At the ML-r²SCAN level, the interface between Ta3Si and a-ZrO2 (remark: a learned potential made the glass) shows an ideal work of separation with unrelaxed surfaces of 2.90 J m-2.

At the ML-r²SCAN level, the interface between largely disordered Zn3Zr and a-Al2O3, with 4.5 O/nm² at the interface (remark: a learned potential made the glass) shows an ideal work of separation with unrelaxed surfaces of 3.23 J m-2.

At the ML-r²SCAN level, the interface between crystalline Ni3W and a-HfO2, with 7 O/nm² at the interface (remark: a learned potential made the glass) shows an ideal work of separation with unrelaxed surfaces of 2.74 J m-2.

According to ML-r²SCAN, TaIn on amorphous Al2O3 (remark: a learned potential made the glass) has an ideal work of separation with unrelaxed surfaces of 0.58 J m-2.

At the ML-r²SCAN level, the interface between Ga3Mg and a-HfO2 (remark: a learned potential made the glass) shows an ideal work of separation with unrelaxed surfaces of 1.64 J m-2.

At the ML-r²SCAN level, the interface between Ba3Zr and a-Al2O3 (remark: a learned potential made the glass) shows an ideal work of separation with unrelaxed surfaces of 2.54 J m-2.

At the ML-r²SCAN level, the interface between crystalline WC and a-SiO2 (remark: a learned potential made the glass) shows an ideal work of separation with unrelaxed surfaces of 0.63 J m-2.

According to ML-r²SCAN, the interface between BaHf and a-HfO2, with 4.5 O/nm² at the interface (remark: a learned potential made the glass) has an ideal work of separation with unrelaxed surfaces of 2.83 J m-2.